Learned estimates of DFT results for possibly hypothetical materials (not simulated directly):

| Compound | Space group | System | Method | Remark | Result |
|---|---|---|---|---|---|
| monolayer arsenene on TiTe2 | - | - | ML-r2SCAN+rVV10 with HSE06 band edges | this method failed a lab check | electron barrier 1.3 eV |
| P-3m1 SnS2(0001) on R-3c AlF3(10-14), fit 2 | - | - | ML-r2SCAN+rVV10 | this method failed a lab check | work of separation 0.2 J/m² |
| Nb3C2 | R-3m | - | ML-rev-vdW-DF2 | - | predicted band gap 0.0 eV |
| Y2Fe | I4/mcm | (111) surface | ML-r²SCAN | - | adsorption energy of H2O by r2SCAN -0.9 eV |
| Sc₂ZrIr₂ | P3̄m1 | - | ML-r²SCAN | without LO-TO splitting | top optical phonon 246 cm-1 |
| Ba₅V₅O₁₄ | C2/m | - | ML-r2SCAN+U | - | energy of formation -2.9 eV/atom |
| amorphous Lu₀.₈Ge₀.₂ | - | - | ML-r2SCAN+rVV10 | a learned potential made the glass | formation energy -0.4 eV/atom |
| Sn(101) contact to 1L-phosphorene | - | - | ML-r2SCAN+rVV10 | - | unrelaxed work of separation 0.5 J/m² |
| I₈H₈Cl₂CoN₄ | I4₁22 | - | ML-r2SCAN+rVV10 | - | bulk modulus 15 GPa |
| amorphous SiO2/HfO2 with an oxide layer of 75% Yb and 25% Nd | - | - | ML-r²SCAN | a learned potential made the glass; this method failed a lab check; the HfO2 is largely crystalline | threshold shift -0.35 V |
| ZrGe₂/GaP(110) | - | - | ML-r²SCAN | - | interface energy 0.6 J/m² |
| Rh2P on InP(110) | - | - | ML-r²SCAN | - | interface energy 0.8 J/m² |
| junction between InAs₁₋ₓSbₓ (x = 0.375) and AlAs₁₋ₓSbₓ (x = 0.75) grown on InAs(001) | - | - | ML-HSE06 + spin-orbit coupling | this method failed a lab check | electron barrier from the first layer into the second 1.1 eV |
| Rh(001) on PbO(001) (litharge structure) | - | - | ML-r2SCAN+rVV10 | this method failed a lab check | work of separation 1.4 J/m² |
| normal spinel MgIn₂S₄(100) grown on monoclinic SrGeO₃(101̄) | - | - | ML-r2SCAN+rVV10 | this method failed a lab check | work of separation 0.9 J/m² |
| Pt(001) on BaO(110) (rock salt structure) | - | - | ML-r2SCAN+rVV10 with HSE06 band edges | - | electron barrier 1.3 eV |